Surrogate-model predictions

Q: What does ML-predicted HSE06 give for Hf in interstitial configuration [+4] in ZnSe (F-43m) (zinc-blende)?
A: The activation energy for migration is 1.7 eV.

Q: What does ML-r2SCAN give for the +1 state of F_i in anatase TiO2?
A: The migration enthalpy is 1.55 eV.